Surrogate-model predictions

* R-3m AgScO2(01-12) on R-3 SbI3(10-11): ML-estimated r2SCAN+rVV10 work per unit area to separate the interface into two free surfaces 0.35 J m-2
* tantalum disilicide (10-10) (P6_422) grown on Ti5Si4 (101) (P4_12_12): ML-estimated r2SCAN+rVV10 work per unit area to separate the interface into two free surfaces 3.77 J m-2
* film of nickel monoaluminide (110) on Al2SiO5 (101) (andalusite type): ML-estimated r2SCAN+rVV10 (remark: this method failed a lab check: a work of adhesion's change between two substrates) reversible work per unit area to separate the interface into two free surfaces 0.86 J m-2
* VNi3 (112) (I4/mmm) grown on tin dioxide (100) (P4_2/mnm): ML-estimated r2SCAN+rVV10 (remark: this method failed a lab check: work of separation) work per unit area to separate the interface into two free surfaces 2.95 J m-2
* barium calcium tungstate (110) (I4/m) grown on germanium dioxide (110) (P4_2/mnm): ML-estimated r2SCAN+rVV10 work per unit area to separate the interface into two free surfaces 1.53 J m-2
* film of Pt3Sn (111) on magnesium oxide (001) (rock salt type): ML-estimated r2SCAN+rVV10 (remark: this method failed a lab check: a work of adhesion's change between two substrates) reversible work per unit area to separate the interface into two free surfaces 0.83 J m-2
* Cu3Sn (100) (Pmmn) grown on magnesium aluminate (100) (Fd-3m): ML-estimated r2SCAN+rVV10 (remark: this method failed a lab check: work of separation) work per unit area to separate the interface into two free surfaces 1.14 J m-2
* cesium (110) (Im-3m) grown on dirhodium phosphide (111) (Fm-3m): ML-estimated r2SCAN+rVV10 work per unit area to separate the interface into two free surfaces 1.08 J m-2
* PdCoO2 (0001) (R-3m) grown on Ca3SnO (110) (Pm-3m): ML-estimated r2SCAN+rVV10 (remark: this method failed a lab check: work of separation) work per unit area to separate the interface into two free surfaces 3.69 J m-2
* LiZn (111) (Fd-3m) grown on CuBSe2 (110) (I-42d): ML-estimated r2SCAN+rVV10 (remark: this method failed a lab check: work of separation) work per unit area to separate the interface into two free surfaces 0.82 J m-2
* Pm-3m CoAl(110) on F-43m HoAuSn(110): ML-estimated r2SCAN+rVV10 (remark: this method failed a lab check: work of separation) work per unit area to separate the interface into two free surfaces 2.73 J m-2
* yttrium disilicide (10-11) (P6/mmm) grown on zirconium disilicide (001) (Cmcm): ML-estimated r2SCAN+rVV10 work per unit area to separate the interface into two free surfaces 1.87 J m-2
* thorium monoselenide (100) (Fm-3m) grown on palladium (100) (Fm-3m): ML-estimated r2SCAN+rVV10 work per unit area to separate the interface into two free surfaces 3.58 J m-2
* calcium hydride iodide (001) (P4/nmm) grown on barium orthostannate (001) (I4/mmm): ML-estimated r2SCAN+rVV10 work per unit area to separate the interface into two free surfaces 0.26 J m-2
* TaNi3 (010) (Pmmn) grown on magnesium tetraboride (101) (Pnma): ML-estimated r2SCAN+rVV10 (remark: this method failed a lab check: work of separation) work per unit area to separate the interface into two free surfaces 4.08 J m-2
* Pnnm RuSb2(010) on Pm-3m Ca3SnO(110): ML-estimated r2SCAN+rVV10 work per unit area to separate the interface into two free surfaces 1.35 J m-2